At the ML-r2SCAN+rVV10 level, double-layer PRuS4 (remark: this method failed a lab check) shows a W_sep of 0.287 J/m^2.
According to ML-r2SCAN, the (110) surface plane of tetragonal AgAlMg2Se4 (No. 121) has a specific surface energy of 0.51 J/m^2.
At the ML-DD-RSH-CAM level, Ir on the B site (IrB) in monoclinic B2S6Sr3 (No. 15) (remark: further charges may be stable) shows an E(0/+) - E_VBM of 1.54 eV.
According to ML-HSE06, triclinic AlCaF5H8Si6 (No. 2) has a high-frequency relative permittivity of 3.56.
At the ML-r2SCAN level, the (111) surface plane of elpasolite Cl6Cs2InNa shows a specific surface energy of 0.25 J/m^2.
According to ML-r2SCAN with HSE06 band edges, Sr vacancy in SrV2O5 (Pmmn) (remark: further charges may be stable) has an E(0/+) - E_VBM of 0.73 eV.
At the ML-r2SCAN level, K4Na6Np5Cr10Se12S18 (P-42m) shows a directionally averaged lattice thermal conductivity κ_l at 300 K for a monoisotopic composition (Peierls–Boltzmann equation, r2SCAN) of 1.80 W/(m K).
According to ML-r2SCAN+rVV10, amorphous BSiGeOx (B:Si:Ge = 42:37:21) (remark: a learned potential made the glass) has a Young's modulus of elasticity of 40.4 GPa.
At the ML-r2SCAN+rVV10 with HSE06 band edges level, monolayer PdS2 on NiSi2(111) (remark: this method failed a lab check) shows an electron injection barrier of 0.69 eV.
At the ML-r2SCAN+rVV10 level, PtAuTe4 (C2/m) shows a compression modulus of 61 GPa.
According to ML-DD-RSH-CAM, F on the Se site (FSe) in monoclinic Ag2In2Se3Te (No. 5) (remark: further charges may be stable) has an E(-/0) - E_VBM of 1.24 eV.
According to ML-r2SCAN, the (01-12) surface plane of rhombohedral B2O4Zn (No. 148) has an E_vac − E_VBM of 7.02 eV.
At the ML-r2SCAN+rVV10 level, RuAl(110) bonded to PdCoO2(01−12) (remark: this method failed a lab check) shows an ideal work of separation of 2.73 J/m^2.
According to ML-r2SCAN+rVV10, Fm-3m NaI(100) on P-3m1 Pr2O3(0001), fit 2 (remark: this method failed a lab check) has an ideal work of separation of 0.40 J/m^2.
At the ML-r2SCAN+rVV10 level, P6/mmm LaGa2(0001) on I4/mmm Th2N2Te(101), fit 2 (remark: this method failed a lab check) shows an ideal work of separation of 1.44 J/m^2.
At the ML-HSE06 level, hexagonal AsFrKLi (No. 186) shows an estimated bandgap of 0.79 eV.